Surrogate-model predictions

P63/mmc Pm(0001) on Fd-3m LaRu2(111) | ML-r2SCAN+rVV10 | work of separation 2.48 J m⁻²
P6/mmm SrAg5(0001) on P-3m1 PtSe2(0001) | ML-r2SCAN+rVV10 | work of separation 1.09 J m⁻²
film of tetragonal Cr5B3(112) on hexagonal Hf(10-11) | ML-r2SCAN+rVV10 | work of separation 5.04 J m⁻²
P63/mmc Lu(10-10) on R-3c PrAlO3(01-12) | ML-r2SCAN+rVV10 (remark: this method failed a lab check: work of separation) | work of separation 2.24 J m⁻²
I4/mmm TiGa3(112) on I4/mmm In(110) | ML-r2SCAN+rVV10 | work of separation 1.48 J m⁻²
film of β-Mo2N(001) on tetragonal Y2BiO2(001) | ML-r2SCAN+rVV10 | work of separation 2.22 J m⁻²
film of monoclinic Al2O3(100) on trigonal SrGeTeO6(11-20) | ML-r2SCAN+rVV10 | work of separation 1.51 J m⁻²
film of orthorhombic PdP2O6(010) on tetragonal BaZrN2(001) | ML-r2SCAN+rVV10 | work of separation 1.18 J m⁻²